Machine-learning estimates, not calculations

Q: What does ML-estimated r2SCAN+rVV10 give for Pm-3m FeNi3(111) on P63/mmc Hf2S(0001)?
A: The work of separation is 4.59 J/m².

Task: estimate the ML-estimated r2SCAN+rVV10 result for TiSi₂(111) [Fddd] on a cubic SrTiO₃(100) substrate (remark: this method failed a lab check: work of separation).
Answer: work of separation 1.16 J/m²

Q: What does ML-estimated r2SCAN+rVV10 give for AlB2-type ThNi₂(101̄1) on an α-V₃S(101) substrate?
A: The work of separation is 3.21 J/m².

Q: What does ML-estimated r2SCAN+rVV10 give for body-centered cubic Li(110) on a face-centered cubic Au(100) substrate?
A: The work of separation is 3 J/m².

Q: What does ML-estimated r2SCAN+rVV10 give for cubic CoGa(110) on a tetragonal TeO₂(110) substrate (remark: this method failed a lab check: work of separation)?
A: The work of separation is 0.76 J/m².

Q: What does ML-estimated r2SCAN+rVV10 give for Bi(0001) deposited on Ni₂B(101) (CuAl2 type) (remark: this method has passed no lab check, and failed one on pairs that react)?
A: The work of separation is 1.89 J/m².

Task: estimate the ML-estimated r2SCAN+rVV10 result for hexagonal Pt₂Ge(101̄0) on an orthorhombic BaZnOS(110) substrate (remark: this method failed a lab check: work of separation).
Answer: work of separation 1.37 J/m²

Q: What does ML-estimated r2SCAN+rVV10 give for cubic ZrO₂(111) on a rhombohedral AgScO₂(0001) substrate?
A: The work of separation is 0.95 J/m².

Task: estimate the ML-estimated r2SCAN+rVV10 result for Rh(001) deposited on TiSi₂(111) (C49 structure) (remark: this method has passed no lab check, and failed one on pairs that react).
Answer: work of separation 4.94 J/m²

Task: estimate the ML-estimated r2SCAN+rVV10 result for face-centered cubic Al(111) on a rhombohedral CaPdF₆(011̄2) substrate (remark: this method failed a lab check: work of separation).
Answer: work of separation 4.6 J/m²

Q: What does ML-estimated r2SCAN+rVV10 give for hexagonal WC(101̄0) on a cubic LaPt₂(100) substrate?
A: The work of separation is 3.26 J/m².

Task: estimate the ML-estimated r2SCAN+rVV10 result for cubic FeNi₃(100) on a hexagonal Re(101̄1) substrate.
Answer: work of separation 5.98 J/m²

Task: estimate the ML-estimated r2SCAN+rVV10 result for orthorhombic Na₂PtO₂(001) on a mullite-type Bi₂Al₄O₉(010) substrate.
Answer: work of separation 0.79 J/m²

Task: estimate the ML-estimated r2SCAN+rVV10 result for γ-Ni(100) on a monoclinic Zn₂V₂O₇(110) substrate (remark: this method failed a lab check: work of separation).
Answer: work of separation 1.61 J/m²

Q: What does ML-estimated r2SCAN+rVV10 give for hexagonal Zr₃Al₃C₅(0001) on a cubic Fe₃O₄(110) substrate?
A: The work of separation is 2.55 J/m².

Task: estimate the ML-estimated r2SCAN+rVV10 result for rock-salt NbN(100) on a rhombohedral LiCoO₂(101̄4) substrate (remark: this method failed a lab check: work of separation).
Answer: work of separation 1.94 J/m²